Predictions of a model fitted to DFT for real and hypothetical materials (not simulated directly)

We ran ML-DFT-r2SCAN on Mn5Ge3 (P42/mnm) and found that its bulk modulus K is 85 GPa. We ran ML-r²SCAN with HSE06's shift on a-MgBiOx (Mg:Bi = 87:13) (remark: a learned potential made the glass; this method failed a lab check) and found that its predicted optical band gap (Tauc) is 3.50 eV.